Calculated results with some random noise added

m-HfO2, Sn_Hf–Ca_Hf; approximate HSE06 (remark: some electrons of Ca_Hf–Sn_Hf(-4) may be the host's own); transition level ε(−2/−4) measured down from the CBM 0.27 eV